* La4AsP3 [Cmmm], (130) surface: ML-r2SCAN+rVV10 work function φ 3.75 eV
* Ta-Co-Ni compound TaCoNi4 [F-43m], (1 1 1) surface plane: ML-r2SCAN meta-GGA work function φ 4.90 eV
* cesium yttrium copper telluride (CsYCuTe3) [Cmcm], (0 0 1) surface plane: ML-r2SCAN meta-GGA work function φ 4.45 eV
* Hf-Mo-Ir compound Hf4MoIr3 [I4/mmm], (1 1 6) surface plane: ML-r2SCAN meta-GGA work function φ 4.02 eV